Compound & Space group & Case & Functional & Remark & Result \\
\hline
TaS$_2$/Cd$_2$SeTe(001) interface & - & - & ML-DFT (r2SCAN) & - & interface energy 0.31 J/m² \\
Ca4ZrTe6 & P312 & - & ML-r2SCAN+rVV10 & without LO-TO splitting & highest zone-center phonon frequency 219 cm-1 \\
Rb2Ti2O5 & C2/m & (001) surface & ML-r2SCAN+U+rVV10 & - & ionization energy 5.08 eV \\
largely disordered CaNi in contact with a-Al$_2$O$_3$ & - & - & ML-DFT (r2SCAN) & a learned potential made the glass; this method failed a lab check & effective work function 3.19 eV \\
non-crystalline Ti–B–K–O (26.2 at.% Ti, 5.5 at.% B, 5.2 at.% K and 63.2 at.% O) & - & - & ML-r2SCAN+rVV10 & a learned potential made the glass & density 3.48 g/cm³ \\
BaO (barium monoxide) & Fm$\bar{3}$m & Cl$_{O}$ center & ML-r2SCAN with HSE06 band edges & further charges may be stable & transition level above valence band (+1/0) 3.34 eV \\
MgGa$_2$Se$_4$ (magnesium gallium selenide) & P$\bar{4}$2m & - & ML-r2SCAN+rVV10 & - & formation energy -0.91 eV/atom \\
WGe$_2$/AlGaN$_2$(0001) interface & - & - & ML-r2SCAN with HSE06 band edges & this method failed a lab check & electron barrier 1.98 eV \\